Surrogate-model predictions

estimated HSE06 gives the W_Hf–O_i complex in polar orthorhombic HfO2 (space group Pca2_1) a binding energy (positive if they attract) (W_Hf(0) + O_i(-2) → W_Hf–O_i(-2)) of 0.17 eV.
estimated HSE06 predicts that Ge on In's site next to interstitial Na in bixbyite In2O3 (space group Ia-3) has a binding energy (positive if they attract) (Ge_In(+1) + Na_i(+1) → Ge_In–Na_i(+2)) of -0.17 eV.
surrogate HSE06 gives Si on O's site next to interstitial Cl in β-Ga2O3 (space group C2/m) (remark: shallow levels aren't counted) a transition level below conduction band (+3/+1) of 1.9 eV.
surrogate HSE06 predicts that the Fe_Zr–Ge_Zr complex in monoclinic ZrO2 (space group P2_1/c) has a binding energy (positive if they attract) (Fe_Zr(-2) + Ge_Zr(-2) → Fe_Zr–Ge_Zr(-4)) of -0.46 eV.
surrogate HSE06 gives the Be_C–Be_C complex in cubic diamond (C) a binding energy (positive if they attract) (Be_C(-1) + Be_C(-1) → Be_C–Be_C(-2)) of 1.24 eV.
ML-r2SCAN gives interstitial Ni diffusion in 3C-SiC (space group F-43m) (charge state +1) a migration barrier of 1.87 eV.
ML-estimated HSE06 predicts that the Ge_Si–Cl_i complex in diamond cubic Si (space group Fd-3m) has a binding energy (positive if they attract) (Ge_Si(0) + Cl_i(+1) → Ge_Si–Cl_i(+1)) of -0.05 eV.
estimated r2SCAN gives interstitial In diffusion in zircon-type ZrSiO4 (space group I4_1/amd) (charge state +1) a migration barrier of 0.24 eV.
ML-predicted HSE06 gives the Va_Ge–K_i complex in diamond-cubic Ge (space group Fd-3m) a binding energy (positive if they attract) (v_Ge(-1) + K_i(+1) → v_Ge–K_i(0)) of 0.93 eV.
ML-estimated HSE06 predicts that As on N's site next to Li on Al's site in wurtzite AlN (space group P63mc) (remark: shallow levels aren't counted) has a transition level above valence band (+1/0) of 1.93 eV.
ML-estimated r2SCAN predicts that interstitial Cu diffusion in ordered ferroelectric ZrHfO4 (space group Pc) (charge state +2) has a migration barrier of 1.78 eV.
estimated HSE06 gives the Ca_Si–F_O complex in α-quartz SiO2 (space group P3_221) a binding energy (positive if they attract) (Ca_Si(0) + F_O(+1) → Ca_Si–F_O(+1)) of 2.34 eV.
ML-HSE06 predicts that B on Mg's site next to interstitial N in MgO (space group Fm-3m) (remark: shallow levels aren't counted) has a transition level above valence band (+2/+1) of 2.19 eV.
estimated HSE06 predicts that the Re_Ga–Va_As complex in zinc-blende GaAs (space group F-43m) has a binding energy (positive if they attract) (Re_Ga(0) + v_As(+1) → Re_Ga–v_As(+1)) of 0.94 eV.
estimated HSE06 predicts that the Cu_W–Ta_W complex in tungstenite (WS2) (space group P6_3/mmc) (remark: shallow levels aren't counted) has a transition level above valence band (0/-1) of 0.16 eV.
surrogate HSE06 predicts that interstitial Zr diffusion in fluorite-type CaF2 (space group Fm-3m) (charge state +2) has a migration barrier of 2.1 eV.